Neural-network predictions for materials that may not exist (not simulated directly):

Task: estimate the ML-r2SCAN result for CdAu₃Ge₂ (P4/mmm).
Answer: ωp 7.22 eV

Task: estimate the ML-r2SCAN result for AlP₃S₁₁ (I4̄2m) (at 300 K).
Answer: lattice thermal conductivity without isotope scattering 1.21 W m-1 K-1

Q: What does ML-r2SCAN give for a film of cobalt monosilicide on AlGaN₂(0001)?
A: The interfacial energy is 2.00 J/m^2.

Q: What does ML-r2SCAN+rVV10 give for the (100) surface of AuPS (P2₁3)?
A: The E_surf is 0.30 J/m^2.

Q: What does ML-r2SCAN+U give for Eu5Ti2O12 (C2/m)?
A: The ωp is 0.34 eV.

Task: estimate the ML-r2SCAN+rVV10 with HSE06 band edges result for the lead(111)/yttrium oxyfluoride (0001) interface.
Answer: n-SBH 2.81 eV

Q: What does ML-r2SCAN give for Mg₃RhAl₃Ge₂ (P6̄2m)?
A: The ωp is 4.93 eV.

Q: What does ML-r2SCAN give for a film of Ag₃Sn on AlGaN₂(0001̄)?
A: The interfacial energy is 1.79 J/m^2.

Q: What does ML-r2SCAN+rVV10 give for amorphous Sb5Te39Se56 (remark: a learned potential made the glass)?
A: The Young's modulus is 16.4 GPa.

Q: What does ML-r2SCAN with HSE06's shift give for glassy Zr₀.₄₂Hf₀.₃₁Al₀.₂₇O₁.₈₆ (remark: a learned potential made the glass; this method failed a lab check)?
A: The estimated Tauc band gap is 5.32 eV.

Task: estimate the ML model of a learned potential result for glassy aluminum silicon lanthanum oxynitride (Si/(Al+Si+La) = 0.46, La/(Al+Si+La) = 0.08, N/(N+O) = 0.4).
Answer: ρ 3.26 g/cm^3

Task: estimate the ML-r2SCAN result for a neutral C vacancy in W5MnC6 (P-62m) (C-rich).
Answer: formation energy 1.90 eV

Task: estimate the ML-r2SCAN result for Ag₂Ga₂Se₃S (C2).
Answer: average linear thermal expansion coefficient at room temperature 6.9 ×10⁻⁶ K⁻¹

Q: What does ML-r2SCAN with HSE06 band edges give for aluminum at the copper position (AlCu) in Cu₂Ti₂O₅ (C2) (remark: further charges may be stable)?
A: The (0/−1) acceptor level above the valence band is 2.12 eV.

Q: What does ML-r2SCAN+rVV10 give for glassy Te₀.₆₈Si₀.₁₉Ti₀.₀₉Al₀.₀₄O₁.₉₈ (remark: a learned potential made the glass)?
A: The formation energy is -1.68 eV/atom.

Task: estimate the ML-r2SCAN+rVV10 result for Al3Fe2Bi2BO12 (R-3).
Answer: heat of formation -2.33 eV/atom

Task: estimate the ML-r2SCAN+rVV10 result for Al2P2Te6 (P21/c) (at 300 K).
Answer: lattice thermal conductivity without isotope scattering 0.98 W m-1 K-1

Task: estimate the ML-HSE06 result for glassy silicon aluminum lanthanum oxynitride (Al/(Si+Al+La) = 0.38, La/(Si+Al+La) = 0.1, N/(N+O) = 0.08) (remark: a learned potential made the glass).
Answer: estimated electronic band gap taking tail states into account 4.89 eV

Q: What does ML-r2SCAN+U give for CoBa₂FeO₅ (Cmc2₁)?
A: The heat of formation is -2.19 eV/atom.

Q: What does ML-r2SCAN give for LiTi₃Mn₃Ir₃Os₃ (Imma)?
A: The shear modulus is 115 GPa.

Q: What does ML-HSE06 + spin-orbit coupling give for the Al₀.₄₃₇₅Ga₀.₅₆₂₅As/In₀.₄₃₇₅Al₀.₀₆₂₅Ga₀.₅P heterojunction (substrate: GaAs(001)) (remark: this method failed a lab check)?
A: The conduction-band edge of In₀.₄₃₇₅Al₀.₀₆₂₅Ga₀.₅P above that of Al₀.₄₃₇₅Ga₀.₅₆₂₅As is -0.12 eV.

Task: estimate the ML-r2SCAN result for the (021) surface of YPdSc (Cmcm).
Answer: workfunction 2.98 eV

Task: estimate the ML-r2SCAN result for a film of Hf₅Ge₃ on zinc selenide (001).
Answer: interfacial energy 0.11 J/m^2

Q: What does ML-r2SCAN give for the (001) surface of Y₂Nb₃S₃ (I4/mmm)?
A: The workfunction is 2.80 eV.